MgBr2(0001) on top of ScN(100) by ML-r2SCAN+rVV10 with HSE06 band edges -> valence-band edge of MgBr2 above that of ScN -4.1 eV
amorphous Pr0.7Ga0.3O1.5 in contact with GaAs by ML-r2SCAN with hybrid band edges (remark: a learned potential made the glass; this method failed a lab check; 4f levels left out) -> conduction-band edge of Pr0.7Ga0.3O1.5 above that of GaAs 1.6 eV
Rh3Te2 on top of AlGaN2(0001) by ML-r2SCAN with HSE06 band edges (remark: this method failed a lab check) -> n-type Schottky barrier height 1.3 eV
AlB4Ti3 (Pmmm) by ML-r2SCAN -> plasma frequency ω_p 3.3 eV
Rh2Zr2Ti (I4/mmm), (001) surface by an ML model of the study of adsorption in HSE06+D4 (starting from r2SCAN's structures) -> ΔE_Cl* (HSE06+D4) -2.6 eV
CaO3Os (I4/mcm), single Os ↔ Ca site swap, charge: 0 by ML-r2SCAN -> swap energy ΔE_swap for two nearby atoms 4.2 eV
As(01-12)/ML MoSSe (S side down) by ML-r2SCAN+rVV10 -> ideal work of separation (unrelaxed) 0.4 J/m^2
CuGaO5Sr3 (R3m) by ML-HSEsol -> enthalpy of formation -2.4 eV per atom
CsO12P3Th2 (C2/c) by ML-r2SCAN -> shear modulus 46 GPa
non-crystalline Ge17Sb26Se18Te39 by ML-r2SCAN with HSE06's shift (remark: a learned potential made the glass; this method failed a lab check) -> predicted Tauc-plot optical bandgap 0.7 eV
InTa2Te4 (Imm2) by ML-r2SCAN+rVV10 -> enthalpy of formation -0.4 eV per atom
MnF2(100) with an Al(110) overlayer by ML-r2SCAN+rVV10 with HSE06 band edges (remark: this method failed a lab check) -> n-type Schottky barrier height 2.1 eV
Gd3BiO3(001) on top of trigonal SiO2(10-10) by ML-r2SCAN+rVV10 with HSE06 band edges (remark: 4f levels left out) -> valence-band edge of Gd3BiO3 above that of SiO2 5.9 eV
Nb5Si3 on top of 3C-SiC(100) by ML-r2SCAN -> interface energy per unit area 2.4 J/m^2
AlNbO8Sr4 (P2/m) by ML-r2SCAN (remark: without LO-TO splitting) -> highest Γ-point phonon frequency 836 cm-1
aluminium oxide (R-3c), carbon-on-oxygen substitution by ML-PBE0 (remark: further charges may be stable) -> acceptor level (0/-1) above E_v 4.0 eV
Ni2Si on top of 6H-SiC(0001) by ML-r2SCAN -> interface energy per unit area 1.9 J/m^2
non-crystalline LaSiPOxNy (La:Si:P = 44:41:15, O:N = 76:24) by ML-r2SCAN (remark: a learned potential made the glass) -> static dielectric constant 15
Zr4Ti2Ga5Ge3 (Fmm2) by ML-r2SCAN -> intrinsic resistivity at 300 K 37 micro-ohm cm
CeH2I4La (P-6m2) by ML-r2SCAN+rVV10 -> average electron effective mass 26 mₑ
Ca4S3Se (Pmn21), interstitial sulfur by ML-r2SCAN+rVV10 with HSE06 band edges (remark: further charges may be stable) -> donor level (+1/0) above E_v 0.5 eV
junction between β-In0.5Al1.5O3 and β-Ga0.75Al1.25O3 on a (001) β-Ga2O3 substrate by an ML model of a dielectric-dependent hybrid + spin-orbit coupling (remark: this method failed a lab check) -> conduction-band edge of β-Al1.25Ga0.75O3 above that of β-Al1.5In0.5O3 0.3 eV
Cu5La3Pd16Si3 (P63mc) by ML-r2SCAN -> B_0 145 GPa
Mn in Ag at 700 K by ML-r2SCAN -> grain boundary segregation free energy 0.0 eV